ML-r2SCAN+rVV10 with HSE06 band edges gives CaF₂(110) with a KHoS₂(0001) overlayer, fit 2 (remark: 4f levels left out) a valence offset (film less substrate) of 4.90 eV.

ML-r2SCAN+rVV10 with HSE06 band edges gives MgNb₂O₆(110) with a KF(100) overlayer, fit 2 a valence offset (film less substrate) of -1.50 eV.

ML-r2SCAN+rVV10 with HSE06 band edges gives Bi₂O₂Se(103) with a CaPtO₃(110) overlayer a valence offset (film less substrate) of -0.22 eV.

ML-r2SCAN+rVV10 with HSE06 band edges gives La₂O₂Te(103) with a CaZnF₄(001) overlayer a valence offset (film less substrate) of -5.50 eV.

ML-r2SCAN+rVV10 with HSE06 band edges gives trigonal SiO₂(011̄1) with a Sb₂S₃(100) overlayer, fit 4 a valence offset (film less substrate) of 3.10 eV.

ML-r2SCAN+rVV10 with HSE06 band edges predicts that Ge(100) with a TiO₂(101) (P4₂/mnm) overlayer, fit 2 has a valence offset (film less substrate) of -2.92 eV.

ML-r2SCAN+rVV10 with HSE06 band edges predicts that AlAsO₄(0001) with a Ga₇Te₁₀(011̄2) overlayer has a valence offset (film less substrate) of 4.13 eV.

ML-r2SCAN+rVV10 with HSE06 band edges gives MgAl₂Se₄(0001) with a RbErO₂(101̄4) overlayer (remark: 4f levels left out) a valence offset (film less substrate) of 0.33 eV.

ML-r2SCAN+rVV10 with HSE06 band edges predicts that NaMgAs(101) with a KMgF₃(100) overlayer has a valence offset (film less substrate) of -6.11 eV.

ML-r2SCAN+rVV10 with HSE06 band edges gives Ge(111) with a SnS₂(0001) overlayer, fit 2 a valence offset (film less substrate) of -1.56 eV.

ML-r2SCAN+rVV10 with HSE06 band edges predicts that LiCl(100) with a perovskite CaSnO₃(001) overlayer has a valence offset (film less substrate) of 0.20 eV.

ML-r2SCAN+rVV10 with HSE06 band edges gives MgTi₂O₅(110) with a TeO₂(101) overlayer a valence offset (film less substrate) of 0.55 eV.

ML-r2SCAN+rVV10 with HSE06 band edges gives Li₂Se(111) with a KMgH₃(110) overlayer a valence offset (film less substrate) of -0.97 eV.

ML-r2SCAN+rVV10 with HSE06 band edges gives SnF₃(111) with a PbSe(110) overlayer a valence offset (film less substrate) of 2.56 eV.

ML-r2SCAN+rVV10 with HSE06 band edges gives BaNb₂O₆(021) with a KMgF₃(110) overlayer a valence offset (film less substrate) of -2.70 eV.

ML-r2SCAN+rVV10 with HSE06 band edges predicts that P42/nmc ZrO2(100) on I-42d CuInSe2(101) has a valence offset (film less substrate) of -3.05 eV.

ML-r2SCAN+rVV10 with HSE06 band edges predicts that cubic Ga(111) with a KNdS₂(101̄4) overlayer (remark: 4f levels left out) has a valence offset (film less substrate) of -1.99 eV.

ML-r2SCAN+rVV10 with HSE06 band edges predicts that R-3m RbHoS2(0001) on P-3m1 HfS2(0001) (remark: 4f levels left out) has a valence offset (film less substrate) of 1.30 eV.

ML-r2SCAN+rVV10 with HSE06 band edges predicts that Fm-3m Li2S(110) on R-3c AlF3(0001) has a valence offset (film less substrate) of 5.50 eV.

ML-r2SCAN+rVV10 with HSE06 band edges gives Sr₃Sn₂O₇(100) with a CuInSe₂(101) overlayer a valence offset (film less substrate) of 1.81 eV.

ML-r2SCAN+rVV10 with HSE06 band edges gives rhombohedral LaAlO₃(011̄2) with an Al₆Ge₅(101̄1) overlayer, fit 3 a valence offset (film less substrate) of 3.16 eV.

ML-r2SCAN+rVV10 with HSE06 band edges gives P21/m Bi2In4S9(001) on P-3m1 Mg3Nb6O11(0001) a valence offset (film less substrate) of -1.68 eV.

ML-r2SCAN+rVV10 with HSE06 band edges gives monoclinic Al₂O₃(100) with a SiC₂N₄(110) overlayer a valence offset (film less substrate) of 0.51 eV.

ML-r2SCAN+rVV10 with HSE06 band edges predicts that BiCuS₂(001) with an InGaO₃(101̄2) overlayer has a valence offset (film less substrate) of -2.54 eV.